Machine-learning estimates, not calculations

Calculations on cubic KCl (100)/zircon-type YVO4 (110) with ML-estimated r²SCAN+rVV10 yield a work of separation of 0.35 J/m².
With ML-estimated r²SCAN+rVV10, we obtain for cubic V3Sn (100)/cubic SrTl (111) a work of separation of 1.94 J/m².
With ML-estimated r²SCAN+rVV10, we obtain for P4/mmm MnPd(110) on Pm-3m LaMg(110) a work of separation of 2.56 J/m².
With ML-estimated r²SCAN+rVV10, we obtain for trigonal Ta2C (10-10)/orthorhombic K2S3 (110) (remark: this method failed a lab check: work of separation) a work of separation of 2.35 J/m².
Calculations on fcc Th (111)/rock-salt PaN (100) with ML-estimated r²SCAN+rVV10 yield a work of separation of 2.24 J/m².
With ML-estimated r²SCAN+rVV10, we obtain for hexagonal Cr2AlC (0001)/ZrSi2-type HfGe2 (021) a work of separation of 3.88 J/m².
Calculations on R-3m TlSbTe2(0001) on P-3m1 La2O3(0001) with ML-estimated r²SCAN+rVV10 yield a work of separation of 0.21 J/m².
Calculations on CuPd (110) on a rock salt-type TiN (001) substrate with ML-estimated r²SCAN+rVV10 (remark: this method has passed no lab check, and failed one on pairs that react) yield a work of separation of 2.22 J/m².
With ML-estimated r²SCAN+rVV10, we obtain for bcc Ta (110)/ZrSi2-type HfGe2 (021) a work of separation of 3.64 J/m².
With ML-estimated r²SCAN+rVV10, we obtain for Pm-3m NbO(110) on Cmcm ScSi(010) a work of separation of 1.64 J/m².
Calculations on hexagonal TaB2 (10-12)/rhombohedral KLaO2 (0001) with ML-estimated r²SCAN+rVV10 (remark: this method failed a lab check: work of separation) yield a work of separation of 0.55 J/m².
Calculations on P63/mmc Sr(0001) on C2/c MgGeO3(110) with ML-estimated r²SCAN+rVV10 (remark: this method failed a lab check: work of separation) yield a work of separation of 0.95 J/m².
With ML-estimated r²SCAN+rVV10, we obtain for Fd-3m PrMg2(110) on P-4m2 InGaSb2(112) [zincblende (110)] (remark: this method failed a lab check: work of separation) a work of separation of 1.96 J/m².
Calculations on zircon-type ZrSiO4 (100)/tetragonal Sm2O2Te (101) with ML-estimated r²SCAN+rVV10 yield a work of separation of 1.09 J/m².
With ML-estimated r²SCAN+rVV10, we obtain for cubic PdCu3 (111)/tetragonal CuMnAs (001) a work of separation of 3.32 J/m².
With ML-estimated r²SCAN+rVV10, we obtain for P-421m BaS3(101) on P3121 Se(10-10) a work of separation of 0.33 J/m².